Task: estimate the ML-DFT-r2SCAN result for Fr3AcF6 [I4/m].
Answer: hole effective mass in the ab plane 5 mₑ

Task: estimate the ML-DFT-r2SCAN result for RbCTeH6 [P312].
Answer: hole effective mass in the ab plane 3 mₑ

Task: estimate the ML-r2SCAN+rVV10 result for CsNaTlSb [R3m].
Answer: hole effective mass in the ab plane 0.8 mₑ

Q: What does ML-DFT-r2SCAN give for Cs2CaNb6F18 [R-3]?
A: The hole effective mass in the ab plane is 20 mₑ.